All values below are estimates from a machine-learned model of what the named method would give, not calculations or measurements. Some random noise has been added.

The estimated r2SCAN result for the segregation energy (minimum dopant energy over interface sites minus its energy within the semiconductor) of the Nb interstitial at the buried interface of YAu-covered Si(110) (remark: an idealized interface) is -2.29 eV.
Note that the estimated r2SCAN bulk-to-interface transfer energy (dopant energy at the best interface site minus that in the semiconductor) for the Hf3Si2 (U3Si2 type)/Si(001) interface with the Ag_i defect (remark: an idealized interface) is about -1.60 eV.
Evaluating the segregation energy (final minus initial energy as the dopant leaves the semiconductor interior for the best interface site) for Se at a site normally held by Ge where YSb meets Ge(001) (remark: an idealized interface) with estimated r2SCAN gives about -2.83 eV.
In estimated r2SCAN, the segregation energy (energy change on moving the dopant from inside the semiconductor to its most stable interface site) associated with a single W interstitial located at the Ge(001)/Eu (bcc) boundary (remark: an idealized interface) is -4.61 eV.
Q: What is the estimated r2SCAN segregation energy (minimum dopant energy over interface sites minus its energy within the semiconductor) for interstitial Cu at the interface of Si(111) with an overlayer of Yb3Ge5 (remark: an idealized interface)? A: -0.71 eV.
The estimated r2SCAN prediction for the solute segregation energy (energy with the dopant at its preferred interface site less that with it in the semiconductor) of a substitutional Zn atom at the plane of contact between Pt2Ge and Si(111) (remark: an idealized interface) is about -1.8 eV.
Modelling one Ta atom in an interstitial position at the interface that Ge(001) forms with CaGe (CrB type) (remark: an idealized interface) with estimated r2SCAN, one finds that the best-site segregation energy (interface minus semiconductor interior) is -1.4 eV.
Estimated segregation energy (final minus initial energy as the dopant leaves the semiconductor interior for the best interface site) for the Sn (white tin)/Ge(001) interface with a single Al interstitial (remark: an idealized interface) (estimated r2SCAN): -2.4 eV.
Our estimated r2SCAN estimate of the interfacial segregation energy for Zn substituting for Si in the interfacial region of V3Ge (relaxed from COD 1538974)/SiGe(001) (remark: an idealized interface) is about -1.2 eV.
The estimated r2SCAN prediction for the interfacial dopant segregation energy of the Sb-on-Ge substitution at the interface that Ge(110) forms with Ir2Si (remark: an idealized interface) is -1.2 eV.
Going by estimated r2SCAN, the interface segregation energy for Ga substituting for Si at the interface of Si(111) with an overlayer of MgGa2 (remark: an idealized interface) should be -0.7 eV.
